compound  space group  system  functional  remark  result
film of a-Dy$_{0.9}$Nb$_{0.1}$O$_{1.6}$ on 4H-SiC  -  -  ML-r2SCAN with hybrid band edges  a learned potential made the glass; this method failed a lab check; 4f levels left out  conduction band offset (insulator relative to the semiconductor) -0.1 eV
BaMgTeSe  P3c1  Ba interstitial, in the growth that favours it most  ML-r2SCAN+rVV10 with HSE06 band edges  further charges may be stable  formation energy for E$_F$ in the middle of the band gap 1.4 eV
Cs2KBr3  P-3m1  -  ML-r2SCAN+rVV10  without LO-TO splitting  highest phonon wavenumber at q = 0 (without LO–TO splitting) 139 cm^-1
Hf2Sb3Te  Pnnm  -  ML-r2SCAN+rVV10  -  predicted electronic band gap 0.0 eV